Machine-learning estimates for materials that may not exist (not calculations)

When a Pd (100) (Fm-3m)/Zn<sub>2</sub>V<sub>2</sub>O<sub>7</sub> (111) (C2/m) Schottky contact is calculated with ML-r²SCAN+rVV10 with HSE06 band edges (remark: this method failed a lab check), the n-SBH is 0.6 eV.

We ran ML-r²SCAN+rVV10 with HSE06 band edges on a TbTe (100) (Fm-3m)/AlInAs<sub>2</sub> (001) (P-4m2) [zincblende (100)] Schottky contact (remark: this method failed a lab check; 4f levels left out) and found that its n-SBH is 0.4 eV.

When a Hf (0001) (P6<sub>3</sub>/mmc)/InSe (0001) (R3m) Schottky contact is calculated with ML-r²SCAN+rVV10 with HSE06 band edges (remark: this method failed a lab check), the n-SBH is 0.7 eV.

When a MgAu (110) (Pm-3m)/As<sub>2</sub>Te<sub>3</sub> (001) (C2/m) Schottky contact is calculated with ML-r²SCAN+rVV10 with HSE06 band edges (remark: this method failed a lab check), the n-SBH is 0.1 eV.

When a LaMg<sub>3</sub> (110) (Fm-3m)/Rb<sub>2</sub>S<sub>5</sub> (001) (P2<sub>1</sub>2<sub>1</sub>2<sub>1</sub>) Schottky contact is calculated with ML-r²SCAN+rVV10 with HSE06 band edges (remark: this method failed a lab check), the n-SBH is 1.0 eV.

When a TiIr<sub>3</sub> (110) (Pm-3m)/Ag<sub>2</sub>O<sub>3</sub> (010) (Fdd2) Schottky contact is calculated with ML-r²SCAN+rVV10 with HSE06 band edges (remark: this method failed a lab check), the n-SBH is 0.2 eV.

When P-6m2 WN(10-10) on Fm-3m CrN(100) is calculated with ML-r²SCAN+rVV10 with HSE06 band edges (remark: this method failed a lab check), the n-SBH is 0.4 eV.

We ran ML-r²SCAN+rVV10 with HSE06 band edges on Fm-3m Ag(100) on I41/a BaMoO4(101) (remark: this method failed a lab check) and found that its n-SBH is 1.7 eV.

We ran ML-r²SCAN+rVV10 with HSE06 band edges on a Sb (0001) (R-3m)/Ge<sub>2</sub>As<sub>2</sub>Te<sub>5</sub> (0001) (P-3m1) Schottky contact (remark: this method failed a lab check) and found that its n-SBH is 0.0 eV.

We ran ML-r²SCAN+rVV10 with HSE06 band edges on Pm-3m FeCo(110) on C2/c Ta2O5(100) (remark: this method failed a lab check) and found that its n-SBH is 0.8 eV.

When a TaN (10-11) (P-62m)/Ba<sub>2</sub>ZnAs<sub>2</sub> (010) (Ibam) Schottky contact is calculated with ML-r²SCAN+rVV10 with HSE06 band edges (remark: this method failed a lab check), the n-SBH is 0.3 eV.

When a Pd<sub>2</sub>B (010) (Pnnm)/BeO (10-10) (P6<sub>3</sub>mc) Schottky contact is calculated with ML-r²SCAN+rVV10 with HSE06 band edges (remark: this method failed a lab check), the n-SBH is 5.3 eV.

When a Pd₇Se₄(100) [P2₁2₁2]/rubidium hexachloroplatinate (111) [Fm-3m] Schottky contact is calculated with ML-r²SCAN+rVV10 with HSE06 band edges (remark: this method failed a lab check), the n-SBH is 0.6 eV.

We ran ML-r²SCAN+rVV10 with HSE06 band edges on P42/mnm CoGa3(001) on P3121 BeF2(10-11) (remark: this method failed a lab check) and found that its n-SBH is 3.5 eV.

When Fm-3m Al(100) on Fd-3m ZnGa2O4(100) is calculated with ML-r²SCAN+rVV10 with HSE06 band edges (remark: this method failed a lab check), the n-SBH is 0.2 eV.

We ran ML-r²SCAN+rVV10 with HSE06 band edges on a ZrTe<sub>3</sub> (001) (P2<sub>1</sub>/m)/ZnGa<sub>2</sub>Te<sub>4</sub> (001) (I-4) Schottky contact (remark: this method failed a lab check) and found that its n-SBH is 1.5 eV.

When P63/mmc Ta2AlC(0001) on I-42d CuInSe2(110) is calculated with ML-r²SCAN+rVV10 with HSE06 band edges (remark: this method failed a lab check), the n-SBH is -0.3 eV.

When a PtSn<sub>2</sub> (111) (Fm-3m)/K<sub>2</sub>PtS<sub>2</sub> (011) (Immm) Schottky contact is calculated with ML-r²SCAN+rVV10 with HSE06 band edges (remark: this method failed a lab check), the n-SBH is 1.1 eV.

We ran ML-r²SCAN+rVV10 with HSE06 band edges on a Pt (100) (Fm-3m)/CaGeN<sub>2</sub> (100) (I-42d) Schottky contact (remark: this method failed a lab check) and found that its n-SBH is 2.6 eV.

When a FePd (101) (P4/mmm)/LaAlO<sub>3</sub> (110) (Pm-3m) Schottky contact is calculated with ML-r²SCAN+rVV10 with HSE06 band edges (remark: this method failed a lab check), the n-SBH is 1.0 eV.

When a MoP (10-11) (P-6m2)/CaTiO<sub>3</sub> (001) (Pnma) Schottky contact is calculated with ML-r²SCAN+rVV10 with HSE06 band edges (remark: this method failed a lab check), the n-SBH is 0.3 eV.

We ran ML-r²SCAN+rVV10 with HSE06 band edges on a Nd (0001) (P6<sub>3</sub>/mmc)/MgCl<sub>2</sub> (0001) (P-3m1) Schottky contact (remark: this method failed a lab check; 4f levels left out) and found that its n-SBH is 0.7 eV.

We ran ML-r²SCAN+rVV10 with HSE06 band edges on a TaRu (101) (P4/mmm)/La<sub>2</sub>O<sub>3</sub> (0001) (P-3m1) Schottky contact (remark: this method failed a lab check) and found that its n-SBH is 1.3 eV.

When a Nb<sub>3</sub>Au (110) (Pm-3n)/Sr<sub>2</sub>Ge (001) (Pnma) Schottky contact is calculated with ML-r²SCAN+rVV10 with HSE06 band edges (remark: this method failed a lab check), the n-SBH is 0.4 eV.